RbBe2(BO3)F2 (R-3c), B and Be on each other's sites, charge: 0 by ML-r2SCAN meta-GGA => swap energy ΔE_swap for two nearby atoms 1.59 eV
AgCO3 (#15), neutral Vac_O center, μ_O at the O-rich limit by ML-r2SCAN+U => formation energy 1.76 eV
Ba3ZnIrO6 (#15) by ML-PBEsol+U => static relative permittivity 19.1
Mg4Te3Se (#31) by ML-r2SCAN meta-GGA => formation energy -1.16 eV per atom
interface of In0.0625Al0.5625Ga0.375N with In0.3125Al0.1875Ga0.5N, strained to GaN (0001) by ML-HSE06+SOC (remark: this method failed a lab check) => hole barrier from In0.0625Al0.5625Ga0.375N into In0.3125Al0.1875Ga0.5N -0.51 eV
SeH10Si4OS2Cl3 (#1) by ML-r2SCAN+rVV10 => modulus of elasticity in shear 4.40 GPa
Ga4Sb3P (I-42m), temperature: 300 by ML-r2SCAN+rVV10 => average LTC at 300 K excluding isotope scattering, from r2SCAN Boltzmann transport calculations 22.7 W/(m·K)
a-Hf20.8Y8.3Zr5.6O65.3 by ML-r2SCAN meta-GGA (remark: a learned potential made the glass) => total dielectric constant (electronic + ionic) 20.1